compound & space group & method & enthalpy of formation [eV per atom] \\
\hline
Ac3 Ge1 N7 S2 Ta2 & I4/mmm & ML-HSE06 hybrid DFT & -1.27 \\
O6 Sn2 Zr1 & Cmmm & ML-r2SCAN+rVV10 & -2.52 \\